Reminder to self: ML-estimated static dielectric constant of Sr2PrNbO6 = 23.1.
Sr2Zr2CoO7 features an ML-estimated relative permittivity of 24.4.
FeTi3HfO9    ML-estimated static dielectric constant ε_s    33.8
A: ZnDy2S4 has an ML-estimated low-frequency dielectric constant of 11.
Likewise, In2Cu3As4O16 possesses an ML-estimated static dielectric constant of 8.9.